crystal & symmetry & functional & bulk modulus [GPa] \\
\hline
Ag4P2Se6·4H2O & #64 & ML-r2SCAN & 27 \\